(100)-oriented Fe1 H1 O8 S2 surface (#1), from the bulk band edges / ML-HSE / ionization energy 10.12 eV
(0001)-oriented Al2 F9 Y1 surface (#164), from the bulk band edges / ML-HSE / ionization energy 11.95 eV
(100)-oriented Cr3 In2 La1 O15 Sc1 surface (#62), from the bulk band edges / ML-r²SCAN / ionization energy 7.91 eV
(111)-oriented Ge1 Li2 O4 Pb1 surface (#31), from the bulk band edges / ML-r²SCAN / ionization energy 5.80 eV
(100)-oriented magnesium metaphosphate surface (#15), from the bulk band edges / ML-r²SCAN / ionization energy 9.97 eV
CaYAuS3 (Cmcm), (001) surface, from the bulk band edges / ML-r²SCAN / ionization energy 5.51 eV
(11-2)-oriented Au2 K1 S4 Sb1 surface (#2), from the bulk band edges / ML-r2SCAN+rVV10 / ionization energy 5.68 eV
(110)-oriented O4 Ti1 V1 surface (#12), from the bulk band edges / ML-HSE / ionization energy 7.02 eV
Ba2CoTeO6 (Fm-3m), (111) surface, from the bulk band edges / ML-r2SCAN+U / ionization energy 4.47 eV
(011)-oriented thallium tetrachlorozincate surface (#62), from the bulk band edges / ML-r2SCAN+rVV10 / ionization energy 6.89 eV
(210)-oriented Ba2 Ge1 surface (#62), from the bulk band edges / ML-HSE / ionization energy 2.53 eV
BaSr2V3Cr6O24 (P21/c), (100) surface, from the bulk band edges / ML-r2SCAN+U / ionization energy 6.50 eV